Estimates, from a fitted model

# ML-estimated Debye temperature [K]; ML-estimated average atomic volume [Å³]; ML-estimated bulk modulus B [GPa]; ML-estimated energy of formation [eV atom⁻¹]
Al0.098Pr0.882Sb0.81Te1.21: 210 30 57 -1.26
Mo5P1.97B1.03: 500 13.1 278 -0.47
R-3m BaMg3: 250 31 25.4 -0.09
SbNb0.595Ti0.255Co: 370 17.5 145 -0.43
SrAs3S5: 230 24 27.1 -0.67
KAl0.99Ga0.01Si: 340 26 34.6 -0.21
SrAl0.94Ga0.06Ge: 260 25 49.6 -0.55
RuAg2: 280 15.8 146 0.32
CeFe2B2C: 510 11.3 170 -0.49
Bi2V2Sr2OF2: 220 19.8 60 -2.10
Ba0.8Mo0.2: 100 51 10.6 0.15
ZnSi3As3: 370 21 63 -0.21
Nb0.87Cl0.13: 280 18.0 167 -0.24
Fm-3m Ga2CoAl: 410 14.9 112 -0.34
ordered Al0.5Ga2.5Sb: 240 24 51 -0.10
Pm-3m Ni3CaN: 330 12.5 135 -0.39
CaSi3Ni: 490 16.4 99 -0.47
SnRhSc: 310 18.6 126 -0.93
CoLaSi3: 460 16.9 109 -0.66
Ta0.98Zr0.02: 260 18.2 195 -0.03
BiCs: 99 48 13.3 -0.49
InBrC9SF5: 180 16.0 10.3 -0.55
In5Ba: 180 29 37.3 -0.34
Mg3Y2Ge3: 380 22 68 -0.67